- trigonal Mg2Li4GeTe2 [P-3m1]: ML-r2SCAN meta-GGA high-frequency dielectric constant ε∞ (r2SCAN) 7.2
- monoclinic AgAsSe2 [Cc], As antisite on the Se site, in the growth limit that most favours this defect: ML-r2SCAN with HSE06 band edges (remark: further charges may be stable) defect formation energy at mid-gap 0.6 eV
- amorphous Ge12Ga8Se57S23: an ML model of a learned potential volumetric mass density 3.7 g/cm³
- tetragonal AuW2Co2Al2Ti2 [P4/mmm]: ML-r2SCAN, from the Fermi surface ⟨ωp⟩ 3.5 eV
- monoclinic H34C26SN2O9 [P21]: ML-r2SCAN meta-GGA mean linear CTE at 300 K 25 ×10⁻⁶ K⁻¹
- hexagonal Cd10Rh3Co [P63/mmc], neutral missing Co atom, μ_Co at the Co-rich limit: ML-r2SCAN meta-GGA energy of formation 0.0 eV
- orthorhombic Sm7TaGePt2Rh3 [Pnnm]: ML-r2SCAN meta-GGA free-carrier plasma frequency 2.1 eV
- amorphous Si70Se30: ML-HSE06 hybrid DFT (remark: a learned potential made the glass) estimated Eg (without band tails) 2.1 eV
- triclinic TiB4O2N4 [P-1], Cu interstitial: an ML model of the study of a defect (r2SCAN, against HSE06's band edges) (remark: further charges may be stable) defect formation energy at mid-gap under the most favorable growth conditions 1.5 eV
- tetragonal Ca5KSb3 [P4/nmm]: ML-HSE06 hybrid DFT estimated bandgap 0.3 eV
- orthorhombic HfGe7O16 [Immm]: ML-r2SCANh enthalpy of formation -2.0 eV per atom
- P42/mnm MgTa2O6 (100) on top of P63/mmc CuS (0001): ML-r2SCAN+rVV10 (remark: this method failed a lab check) separation work 0.6 J/m²